{"formula": "Ge2CuSi2S7", "sg": "P-421m", "xc": "ML-r2SCAN and HSE06", "high-frequency relative permittivity": 5.59}
{"formula": "Cu2AsP7O22", "sg": "P21", "xc": "ML-r2SCAN and HSE06", "high-frequency relative permittivity": 3.03}
{"formula": "triclinic Pt₁₅VO₃₂", "sg": "P1", "xc": "ML-r2SCAN+U and HSE06", "high-frequency relative permittivity": 7.18}
{"formula": "C16H20MnN8O6", "sg": "P-1", "xc": "ML-r²SCAN", "high-frequency relative permittivity": 2.88}
{"formula": "trigonal Cs₃KNa₂Bi₂", "sg": "P3m1", "xc": "ML-r²SCAN", "ion-clamped dielectric constant (r²SCAN)": 7.19}
{"formula": "hexagonal FeAlRh₂O₆", "sg": "P6̄m2", "xc": "ML-r2SCAN+U and HSE06", "high-frequency relative permittivity": 6.28}
{"formula": "Nb4Cu3NiO14", "sg": "P21/c", "xc": "ML-HSE06, on the structure from r2SCAN+U", "high-frequency relative permittivity": 5.46}
{"formula": "rhombohedral SrBiMgSbO₆", "sg": "R3", "xc": "ML-r²SCAN", "high-frequency relative permittivity": 4.38}
{"formula": "BaNb2Tl4Mo3S17", "sg": "Amm2", "xc": "ML-HSE", "high-frequency relative permittivity": 5.99}
{"formula": "tetragonal GaAlSb₂", "sg": "I4̄2d", "xc": "ML-r2SCAN and r2SCAN+rVV10", "high-frequency relative permittivity": 12.1}
{"formula": "trigonal BaZn₃S₄", "sg": "P3₁21", "xc": "ML-r2SCAN and r2SCAN+rVV10", "high-frequency relative permittivity": 5.40}
{"formula": "cubic FeIr₂Se₄", "sg": "Fd3̄m", "xc": "ML-HSE", "high-frequency relative permittivity": 13.3}
{"formula": "orthorhombic Y₂SnSe₄", "sg": "Cccm", "xc": "ML-HSE", "high-frequency relative permittivity": 8.9}
{"formula": "hexagonal CdSnS₂", "sg": "P6₃mc", "xc": "ML-r2SCANh", "high-frequency relative permittivity": 7.36}
{"formula": "trigonal ZrAg₂PdS₂O₁₂", "sg": "P3̄1c", "xc": "ML-HSE", "high-frequency relative permittivity": 6.62}
{"formula": "monoclinic Bi₂W₃O₁₂", "sg": "P2₁/c", "xc": "ML-r²SCAN", "high-frequency relative permittivity": 5.11}
{"formula": "monoclinic Sr₂Hf₃O₈", "sg": "P2₁/c", "xc": "ML-r2SCAN0", "high-frequency relative permittivity": 3.28}
{"formula": "Rb3AuSi4", "sg": "Pmmn", "xc": "ML-r²SCAN", "ion-clamped dielectric constant (r²SCAN)": 7.30}
{"formula": "tetragonal YCa₂O₄Cl", "sg": "P4/mmm", "xc": "ML-r2SCAN and HSE06", "high-frequency relative permittivity": 3.19}
{"formula": "monoclinic Mg₃BeSe₄", "sg": "P2₁", "xc": "ML-r2SCAN and r2SCAN+rVV10", "high-frequency relative permittivity": 4.57}
{"formula": "LiAlSi2Bi4", "sg": "I-4", "xc": "ML-r²SCAN", "ion-clamped dielectric constant (r²SCAN)": 16.5}
{"formula": "HfSi2O6", "sg": "P32", "xc": "ML-r²SCAN", "ion-clamped dielectric constant (r²SCAN)": 2.80}
{"formula": "orthorhombic Ca₂PbO₄", "sg": "Pbam", "xc": "ML-r²SCAN", "ion-clamped dielectric constant (r²SCAN)": 4.26}
{"formula": "triclinic Al₂OSeS", "sg": "P1̄", "xc": "ML-HSE06+D3", "high-frequency relative permittivity": 4.32}
{"formula": "orthorhombic SrTa₂N₄", "sg": "Ama2", "xc": "ML-r²SCAN", "ion-clamped dielectric constant (r²SCAN)": 7.64}
{"formula": "cubic RbPbCl₃", "sg": "Pm3̄m", "xc": "ML-HSE", "high-frequency relative permittivity": 3.55}
{"formula": "trigonal Mg₃Se₂S", "sg": "P3̄m1", "xc": "ML-r2SCAN and r2SCAN+rVV10", "high-frequency relative permittivity": 5.56}
{"formula": "monoclinic C₅H₁₀N₂O₅", "sg": "C2/c", "xc": "ML-r²SCAN", "high-frequency relative permittivity": 2.47}
{"formula": "monoclinic V₂Cl₃F", "sg": "C2/m", "xc": "ML-HSE", "high-frequency relative permittivity": 3.06}
{"formula": "triclinic ZnInAlSnAs₂P₂", "sg": "P1", "xc": "ML-r²SCAN", "ion-clamped dielectric constant (r²SCAN)": 10.3}
{"formula": "rhombohedral Sr₂BN₂Br", "sg": "R3̄m", "xc": "ML-r²SCAN", "high-frequency relative permittivity": 3.30}
{"formula": "trigonal CoB₄O₆F₂", "sg": "P3̄", "xc": "ML-HSE", "high-frequency relative permittivity": 2.58}